Machine-learning estimates, not calculations

zinc blende SiGe, vacancy–Ni complex (V_Si–Ni_i), an ordered alloy by ML-HSE06 hybrid DFT -> association energy for V_Si^- + Ni_i^0 ⇌ (V_Si–Ni_i)^- (energy cost of separating the pair) 1.16 eV
rhombohedral lanthanum aluminum oxide, Zn–vacancy complex (Zn_La–V_La) by ML-HSE06 hybrid DFT -> association energy for Zn_La^0 + V_La^- ⇌ (Zn_La–V_La)^- (energy cost of separating the pair) 0.94 eV